an ML model of the study of adsorption in HSE06+D4 (starting from r²SCAN's structures) gives the (11-1) surface of Ca5CdO6 (C2/m) an adsorption energy E_ads of OH calculated using HSE06 with the D4 dispersion correction of 1.40 eV.